# A fitted model's guesses for possibly hypothetical materials

Y3ZrS6 (R-3) was studied in ML-r2SCAN, where its estimated V(dE_g/dV) equals 1.10 eV.
Within ML-r2SCAN, ytterbium arsenate (I41/amd) is found to have an estimated V(dE_g/dV) of -1.37 eV.
Ba2PtN2 (I4/mmm) was studied in ML-r2SCAN, where its estimated V(dE_g/dV) equals 1.13 eV.
Mg2Sn6S3O17 (P63mc) was studied in ML-r2SCAN+U, where its estimated V(dE_g/dV) equals 1.25 eV.
Within ML-r2SCAN, SrHo2CdGa2Te8 (P-1) (remark: 4f levels left out) is found to have an estimated V(dE_g/dV) of 2.01 eV.
Y3AlS6 (Cmc21) was studied in ML-r2SCAN, where its estimated V(dE_g/dV) equals 1.72 eV.
HfYS6 (Pm) was studied in ML-r2SCAN+rVV10, where its estimated V(dE_g/dV) equals 1.26 eV.
Cu4FeTiO6 (P1) was studied in ML-r2SCAN+U, where its estimated V(dE_g/dV) equals -0.32 eV.